Machine-learning estimates, not calculations

| crystal | method | remark | result |
|---|---|---|---|
| trigonal La₂O₃(0001)/cubic Ge(110) interface | ML-r²SCAN+rVV10 | - | work of separation (WoS) 1.08 J m⁻² |
| Zn(0001)/C40-type VSi₂(0001) stack | ML-r²SCAN+rVV10 | this method has passed no lab check, and failed one on pairs that react | interfacial cleavage energy 1.92 J m⁻² |
| monoclinic TaS₃(101̄)/orthorhombic CrB(021) interface | ML-r²SCAN+rVV10 | - | work of separation (WoS) 2.77 J m⁻² |
| CsCl-type SmRh(111)/trigonal Tm₂O₂S(0001) interface | ML-r²SCAN+rVV10 | this method failed a lab check: work of separation | work of separation (WoS) 1.95 J m⁻² |
| fcc Pt(110)/orthorhombic Cs₂P₃(001) interface | ML-r²SCAN+rVV10 | this method failed a lab check: work of separation | work of separation (WoS) 0.67 J m⁻² |
| cubic ZrMo₂(110)/orthorhombic TlI(010) interface | ML-r²SCAN+rVV10 | this method failed a lab check: work of separation | work of separation (WoS) 1.14 J m⁻² |
| tetragonal Mo₅Si₃(100)/hexagonal NbSi₂(101̄0) interface | ML-r²SCAN+rVV10 | - | work of separation (WoS) 4.26 J m⁻² |
| cubic ZrRh₃(100)/bcc Nb(100) interface | ML-r²SCAN+rVV10 | - | work of separation (WoS) 5.3 J m⁻² |